Machine-learning estimates, not calculations

Calculations on a cubic RbH (100)/tetragonal PrOI (001) junction with ML-r2SCAN+rVV10 yield a work of separation of 0.15 J/m².

With ML-r2SCAN+rVV10, we obtain for a body-centered cubic Ra (110)/D0a Cu3Al (001) junction a work of separation of 1.93 J/m².

With ML-r2SCAN+rVV10, we obtain for Imm2 Cu2SnTe3(121) on Fm-3m PbSe(111) (remark: this method failed a lab check: work of separation) a work of separation of 0.57 J/m².

Calculations on a tetragonal MoO2 (101)/orthorhombic PtSi (100) junction with ML-r2SCAN+rVV10 yield a work of separation of 2.04 J/m².